Output of a DFT surrogate for known or invented materials:

formula  symmetry  method  remark  result
AlSb<sub>0.5</sub>As<sub>0.5</sub>/Ga<sub>0.25</sub>In<sub>0.75</sub>As on InP(001)  -  ML-HSE06 + spin-orbit coupling  this method failed a lab check  E<sub>c</sub>(second layer) - E<sub>c</sub>(first layer) -1.01 eV
TaReTe<sub>4</sub> bilayer  -  ML-r2SCAN+rVV10  this method failed a lab check  work of separation 0.347 J m⁻²
(112)-oriented orthorhombic Sc<sub>4</sub>V<sub>3</sub>B<sub>16</sub>W surface  Immm  ML-RPBE  -  H adsorption energy (RPBE) -0.83 eV
glassy Zr<sub>28</sub>Si<sub>20</sub>C<sub>52</sub> (ρ = 2.339 g/cm³)  -  ML-r²SCAN  a learned potential made the glass  static dielectric constant ε<sub>0</sub> 16.9